Estimated by a model fitted to DFT

Formula; Theory; Remark; Work of separation (WoS) [J m-2]
V3Sn (100)/Ti6O (10-10) junction; ML-r²SCAN+rVV10; -; 4.27
SrTe (100)/BAs (100) junction; ML-r²SCAN+rVV10; -; 0.72
C2/m CuAl(001) on Pm-3m SrZrO3(100); ML-r²SCAN+rVV10; this method failed a lab check: work of separation; 1.85
BP (110)/BaAgP (0001) junction; ML-r²SCAN+rVV10; -; 0.8
P4/mmm FePt(001) on Fm-3m Co2MnSn(110); ML-r²SCAN+rVV10; -; 4.42
NdGa2 (0001)/Ba2ZrS4 (001) junction; ML-r²SCAN+rVV10; this method failed a lab check: work of separation; 1.34
HfSi (001)/LaSb (100) junction; ML-r²SCAN+rVV10; -; 1.35
P-3m1 PtTe2(0001) on P63mc CuI(10-10); ML-r²SCAN+rVV10; this method failed a lab check: work of separation; 0.46
YPt3 (110)/CaCN2 (11-20) junction; ML-r²SCAN+rVV10; this method failed a lab check: work of separation; 1.55
LuS (100)/ThGe (100) junction; ML-r²SCAN+rVV10; -; 1.3
Rh (100)/In (001) junction; ML-r²SCAN+rVV10; -; 3.33
P-3m1 La2O2S(01-11) on Pmc21 AlInN2(100) [wurtzite (11-20)]; ML-r²SCAN+rVV10; -; 1.54